Output of a DFT surrogate for materials that may not exist (not calculations)

When BaSiV2O8 (space group C2/m, no. 12) is calculated with ML-r2SCAN, the density of states effective mass of holes is 3.8 m_e.